## glassy Si₀.₇La₀.₂₁Al₀.₀₉O₀.₄₉N₀.₉₁
ML-r2SCAN+rVV10 results
remark: a learned potential made the glass
density: 3.9 g/cm³

## MoNi₄/6H-SiC (0001) stack
ML-r2SCAN with HSE06 band edges results
remark: this method failed a lab check
electron barrier: 1.3 eV